Predictions of a model fitted to DFT for real and hypothetical materials.

With ML-r2SCAN with HSE06 band edges, we obtain for the point defect Ho(Sr) in ordered Ba1.5Sr0.5Si in Ibam (growth conditions most conducive to defect formation) (remark: further charges may be stable) a formation energy at the VBM for charge state 0 of 0.1 eV.

Calculations on Re2Zr in Fd-3m with ML-r²SCAN yield an interband contribution to ε2 at 2 eV of 39.

Calculations on Ba6Cu2Ga2Sn3 in F-43m with ML-r²SCAN yield a transverse wave speed cT of 1.8 km/s.

With ML-r2SCAN+rVV10 with HSE06 band edges, we obtain for the RbI(100)/Si(100) interface, lattice match 2 a conduction band offset (RbI relative to Si) of 1.2 eV.

With ML-r²SCAN, we obtain for Al16Hf6N7 in Fm-3m a perceptual lightness L* of 78.

With ML-r²SCAN, we obtain for Ba14Pd7Sr3Zn6 in P-3m1 a C_abs/V of a small sphere in water (400–700 nm) of 35 μm²/μm³.

Calculations on Ag2ZnAl in P4/mmm with ML-r²SCAN yield an energy width ΔE of the hyperbolic window of 0.00 eV.

With ML-r²SCAN, we obtain for As2BaGa2O7 in R32 a constant-volume specific heat capacity at 298 K of 0.43 J/(g K).